Estimates for ideal, clean interfaces

{"formula": "film of Er(10-11) (P63/mmc) on CaF2(111) (Fm-3m)", "xc": "surrogate r2SCAN+rVV10", "remark": "this method failed a lab check: work of separation", "W_sep [J/m2]": 0.89}